Surrogate-model predictions for real and hypothetical materials:

Bi2Ge2S7 (P1) was studied in ML-r²SCAN+rVV10, where its formation energy equals -0.4 eV/atom.